Read every value below as a machine-learned estimate of what the stated method would give, not as a calculation or measurement. Some random noise has been added.

Within estimated r2SCAN, the dopant segregation energy (positive if the dopant prefers the semiconductor interior to every interface site) for vanadium at an interstitial site placed at the Bi-on-Ge(001) interface (remark: an idealized interface) comes to -1.0 eV.
With estimated HSE06, the pairing energy (isolated neutral defects minus neutral pair, positive if bound) for vanadium on a host lattice site adjacent to the W interstitial in germanium is 2.5 eV.
As for the In(101)/Sr-ended SrMoO3(001) (cubic perovskite structure) boundary decorated with a sheet density of 1.0e15 F atoms per cm² (remark: this method has passed no lab check, and failed one on pairs that react), the separation energy per unit area (after relaxation, impurity kept on the side that minimizes the energy) with estimated r2SCAN+rVV10 comes out at 0.9 J/m².
The estimated r2SCAN prediction for the interface segregation energy (lowest-energy interface site minus semiconductor bulk site) of a single Fe interstitial at the interface between Pd2Si and Ge(111) (remark: an idealized interface) is -2.2 eV.
Note that the estimated r2SCAN energy of segregation (dopant at the optimal interface site minus dopant in the semiconductor) for an extra Fe atom between lattice sites at the plane of contact between Zr5Ge3 (Mn5Si3 type) and Si(110) (remark: an idealized interface) is -2.1 eV.
The estimated HSE06 neutral-pair binding energy for monolayer MoSe2 containing the P-on-Mo substitution and a single La atom replacing Mo as nearest neighbours is 1.38 eV.
The value we adopt for the estimated r2SCAN+rVV10 relaxed separation work (lower of the values for leaving the impurity on the film or on the substrate) of the Pt(001)/monoclinic tungsten trioxide-type WO3(010) junction incorporating 7.2e14 atoms/cm² of C (remark: this method failed a lab check: a work of adhesion's change between two substrates) is 0.6 J/m2.
At the estimated HSE06 level, the binding energy for one Zn atom in an interstitial position as a nearest neighbour of an interstitial Co atom in Ge (remark: all defects neutral) is about 1.3 eV.
For the Co interstitial next to B occupying one C site in diamond, the binding energy (energy released when two neutral defects form a neutral pair) at the estimated HSE06 level of theory is about 5.42 eV.
Using estimated r2SCAN, we find that the segregation energy (best interface site versus semiconductor bulk, negative values favour pile-up) for Bi on the Si sublattice at the Si(001) face beneath a layer of NbC (rock salt) (remark: an idealized interface) is -1.3 eV.
